Estimates, from a fitted model

Columns: ML-estimated Vickers hardness [GPa]; ML-estimated volume per atom [Å³]; ML-estimated temperature of fusion [K]; ML-estimated Young's modulus [GPa]
hafnium niobium boride (Hf0.6Nb0.4B2) is 19 9.45 3441 552
intermetallic RhCu2 is 2.1 12.46 1375 170
Y5Mg5Co12Fe4Si6 is 8 15.02 1419 170
intermetallic BaGa3 is 3.2 25.0 1056 71
intermetallic Eu0.9La0.1Ni3 is 4.0 15.06 1487 120
strontium zinc oxide (Sr5Zn2O7) is 5.3 15.22 1902 130
HTe4Au is 1.4 26.3 714 37
titanium germanide (TiGe) is 8 16.14 1821 200